Learned estimates of DFT results

1. Fm-3m Ag(110) on Fm-3m LiBr(100): ML-r²SCAN+rVV10 with HSE06 band edges (remark: this method failed a lab check) electron barrier height 2.8 eV
2. YRh$_2$(110) on top of SrMg$_2$Sb$_2$(0001): ML-r²SCAN+rVV10 with HSE06 band edges (remark: this method failed a lab check) electron barrier height 0.6 eV
3. nickel(II) sulfide (10$\bar{1}$1) on top of calcium monophosphide (10$\bar{1}$0): ML-r²SCAN+rVV10 with HSE06 band edges (remark: this method failed a lab check) electron barrier height 0.7 eV
4. dicobalt silicide (001) on top of 6H silicon carbide (0001)B: ML-r²SCAN+rVV10 with HSE06 band edges (remark: this method failed a lab check) electron barrier height 1.2 eV
5. PtCoO$_2$(01$\bar{1}$2) on top of magnesium germanium phosphide (100): ML-r²SCAN+rVV10 with HSE06 band edges (remark: this method failed a lab check) electron barrier height 1.3 eV
6. MgPd(100) on top of antimony trisulfide (100): ML-r²SCAN+rVV10 with HSE06 band edges (remark: this method failed a lab check) electron barrier height 0.6 eV
7. lead(111) on top of neodymium aluminate (11$\bar{2}$0): ML-r²SCAN+rVV10 with HSE06 band edges (remark: this method failed a lab check; 4f levels left out) electron barrier height 1.5 eV
8. cubic tantalum nitride (100) on top of lutetium pyrosilicate (010): ML-r²SCAN+rVV10 with HSE06 band edges (remark: this method failed a lab check) electron barrier height 1.9 eV
9. ZrRh$_3$(111) on top of BaPdS$_2$(110): ML-r²SCAN+rVV10 with HSE06 band edges (remark: this method failed a lab check) electron barrier height 0.0 eV
10. P-31m Ta2N(10-10) on Pm-3m CsBr(110): ML-r²SCAN+rVV10 with HSE06 band edges (remark: this method failed a lab check) electron barrier height 1.3 eV
11. PtCoO$_2$(01$\bar{1}$2) on top of hafnium silicate (101), lattice match 2: ML-r²SCAN+rVV10 with HSE06 band edges (remark: this method failed a lab check) electron barrier height 4.8 eV
12. Y$_2$BiO$_2$(001) on top of NaInS$_2$(10$\bar{1}$4): ML-r²SCAN+rVV10 with HSE06 band edges (remark: this method failed a lab check) electron barrier height -0.1 eV
13. scandium digermanide (010) on top of t-HfO$_2$(001): ML-r²SCAN+rVV10 with HSE06 band edges (remark: this method failed a lab check) electron barrier height 1.2 eV
14. NbAu$_2$(11$\bar{2}$0) on top of lanthanum oxyorthosilicate (10$\bar{1}$): ML-r²SCAN+rVV10 with HSE06 band edges (remark: this method failed a lab check) electron barrier height 2.6 eV
15. Pm-3m Sc3InN(100) on P43212 SiO2(001): ML-r²SCAN+rVV10 with HSE06 band edges (remark: this method failed a lab check) electron barrier height 2.4 eV
16. Ti$_5$Si$_4$(100) on top of aluminum nitride (10$\bar{1}$0): ML-r²SCAN+rVV10 with HSE06 band edges (remark: this method failed a lab check) electron barrier height 2.4 eV
17. Fm-3m Pt(100) on C2/c Bi2Ti4O11(201): ML-r²SCAN+rVV10 with HSE06 band edges (remark: this method failed a lab check) electron barrier height 1.1 eV
18. Nb$_3$Te$_4$(11$\bar{2}$0) on top of strontium zinc oxide (001): ML-r²SCAN+rVV10 with HSE06 band edges (remark: this method failed a lab check) electron barrier height 0.7 eV
19. ytterbium(110) on top of Sr$_4$As$_2$O(101), lattice match 3: ML-r²SCAN+rVV10 with HSE06 band edges (remark: this method failed a lab check) electron barrier height 0.0 eV
20. Pm-3m TiIr3(100) on P-31m Li2ZrF6(10-10): ML-r²SCAN+rVV10 with HSE06 band edges (remark: this method failed a lab check) electron barrier height 2.0 eV
21. Fm-3m Au(111) on Pmc21 InGaN2(110) [wurtzite (10-10)]: ML-r²SCAN+rVV10 with HSE06 band edges (remark: this method failed a lab check) electron barrier height 0.3 eV
22. tungsten mononitride (0001) on top of zinc oxide (10$\bar{1}$0): ML-r²SCAN+rVV10 with HSE06 band edges (remark: this method failed a lab check) electron barrier height 0.0 eV
23. lithium(110) on top of strontium carbonate (100): ML-r²SCAN+rVV10 with HSE06 band edges (remark: this method failed a lab check) electron barrier height 1.1 eV
24. indium(101) on top of InGaP$_2$(112) [zincblende (110)], lattice match 2: ML-r²SCAN+rVV10 with HSE06 band edges (remark: this method failed a lab check) electron barrier height 1.0 eV
25. titanium nitride (100) on top of 4H silicon carbide (11$\bar{2}$0): ML-r²SCAN+rVV10 with HSE06 band edges (remark: this method failed a lab check) electron barrier height 1.7 eV
26. P63/mmc Ti(0001) on Pna21 LiB3O5(100): ML-r²SCAN+rVV10 with HSE06 band edges (remark: this method failed a lab check) electron barrier height 2.9 eV
27. hexagonal lanthanum(0001) on top of cesium lead fluoride (100): ML-r²SCAN+rVV10 with HSE06 band edges (remark: this method failed a lab check) electron barrier height 0.8 eV
28. Fd-3m YNi2(111) on I4/mmm SnF4(001), fit 2: ML-r²SCAN+rVV10 with HSE06 band edges (remark: this method failed a lab check) electron barrier height 0.0 eV
29. Pnma Ir3Si4(100) on Cmc21 Ca3Ti2O7(100): ML-r²SCAN+rVV10 with HSE06 band edges (remark: this method failed a lab check) electron barrier height 0.2 eV
30. copper(II) sulfide (0001) on top of Mg$_4$Nb$_2$O$_9$(0001): ML-r²SCAN+rVV10 with HSE06 band edges (remark: this method failed a lab check) electron barrier height 2.0 eV
31. Pd$_3$Te$_2$(021) on top of cubic boron nitride (110): ML-r²SCAN+rVV10 with HSE06 band edges (remark: this method failed a lab check) electron barrier height 2.8 eV
32. tungsten disilicide (110) on top of InGaN$_2$(100) [wurtzite (11-20)]: ML-r²SCAN+rVV10 with HSE06 band edges (remark: this method failed a lab check) electron barrier height -0.2 eV